Estimates, from a fitted model

For each compound: ML-estimated static permittivity; ML-estimated rigidity modulus [gigapascals]; ML-estimated volume per atom V₀ [Å³]; ML-estimated highest optical mode frequency [cm⁻¹]
Y6CuMo6O22: 18.3 72 12.39 773
Mg4SeO5: 8.4 74 10.92 688
SmZrNbS6: 31.7 28.8 21.6 388
Nd4GeS8: 16.4 32.9 23.0 386
Nd2Ti2GeS9: 22.1 28.5 21.3 443
Ba2Mg0.97Zn0.03WO6: 18.4 80 13.30 813
ZnInP2 [I-42d]: 12.1 38.7 22.1 357
Ba0.57Ca0.43ZrO3: 46.7 93 14.05 776
Sr3LaSb3O12: 14.8 68 13.90 766
Na3LaI6: 7.4 6.3 39.9 164
GaNiGeHO5: 9.1 64 9.97 1809
DyZn2SbO6: 15.2 71 11.94 734
Sr3P3N7: 12.6 62 13.39 1214
Ba2SrSn4S11: 15.9 21.2 25.2 363
Ba4Nd3HoO10: 24.8 48.0 18.15 608
Al0.66In0.34N: 10.1 98 11.91 769